Estimates for ideal, clean interfaces

1. rhombohedral RbLaS2 (0001) covered by hexagonal titanium (0001): ML-r2SCAN+rVV10 (remark: this method failed a lab check: work of separation) work of separation 0.3 J m⁻²